A fitted model's guesses for known or invented materials.

At the ML-HSE06 level, AlSc2LaN4 (No. 63) shows an estimated band gap of 1.35 eV.

According to ML-HSE06, dysprosium orthoniobate (No. 141) (remark: 4f levels left out) has an estimated band gap of 5.69 eV.

At the ML-HSE06 level, Rh3Pt2V2Li (No. 166) shows an estimated band gap of 0.00 eV.

According to ML-HSE06, Sn4MoOs2O14 (P-3m1) has an estimated band gap of 0.75 eV.

According to ML-HSE06, LaCa2LiSe4 (No. 10) has an estimated band gap of 2.28 eV.

At the ML-DD-RSH-CAM with spin-orbit coupling level, holmium oxide chloride (No. 129) (remark: 4f levels left out) shows an estimated band gap of 7.60 eV.

At the ML-HSE06 level, AlInBe2S5 (No. 36) shows an estimated band gap of 3.12 eV.

According to ML-HSE06, NiV2Te4 (P-3m1) has an estimated band gap of 0.00 eV.

According to ML-HSE06, ScPt4Cs5 (No. 82) has an estimated band gap of 1.48 eV.

At the ML-HSE06 level, C2H4CdN8O2 (No. 2) shows an estimated band gap of 4.91 eV.

According to ML-DD-RSH-CAM with spin-orbit coupling, dibarium silicate (No. 139) has an estimated band gap of 6.06 eV.

According to ML-G0W0 with spin-orbit coupling, Ba6Pb2Si3SnO18 (Cm) has an estimated band gap of 3.58 eV.

At the ML-HSE06 level, Mg14H14CdN4S2 (P21/c) shows an estimated band gap of 3.65 eV.

At the ML-HSE06 level, BaHC2B2O8F (No. 8) shows an estimated band gap of 6.59 eV.

At the ML-HSE06 level, Zn3Mg4Sr9TeS15 (No. 160) shows an estimated band gap of 2.30 eV.

At the ML-HSE06 level, PbMgO3 (R-3c) shows an estimated band gap of 2.11 eV.

According to ML-HSE06, Bi2Sr2Se5 (No. 164) has an estimated band gap of 1.31 eV.

At the ML-HSE06 level, Ba3Mo4O12 (Im-3) shows an estimated band gap of 0.00 eV.

According to ML-HSE06, CuMgSrTe3 (No. 63) has an estimated band gap of 0.00 eV.

At the ML-HSE06 level, RbNaS2H2 (No. 87) shows an estimated band gap of 4.54 eV.

According to ML-DD-RSH-CAM with spin-orbit coupling, disodium trithiocarbonate (No. 15) has an estimated band gap of 3.92 eV.

According to ML-HSE06, Rb4IBr3 (No. 65) has an estimated band gap of 5.07 eV.

At the ML-HSE06 level, Ga12Mg3As7P7 (No. 107) shows an estimated band gap of 1.31 eV.

According to ML-HSE06, Ag2Ca2PN (No. 76) has an estimated band gap of 0.94 eV.